These calculated values have been blurred a little, so none is exact

ferroelectric orthorhombic hafnium(IV) oxide, Ta–Mg complex (Ta_Hf–Mg_Hf) by approximate DFT-HSE06 (remark: the host may rearrange around Mg_Hf–Ta_Hf(+2); a lower state of Mg_Hf–Ta_Hf(+2) may be missing; the host may rearrange around Mg_Hf(+1)) → binding energy Eb for Fermi level at the host's own trapped hole's level (energy released on pairing) 0.13 eV